A fitted model's guesses for possibly hypothetical materials

ML-r²SCAN+rVV10 predicts that the Rh-Pd-Zn-Mg compound RhPd$_3$ZnMg$_3$ [#227] has a B$_0$ of 131 GPa.

ML-r²SCAN+rVV10 gives Ba(110)/PbWO$_4$(101) (remark: this method failed a lab check) a work of separation W$_{sep}$ of 1.40 J/m².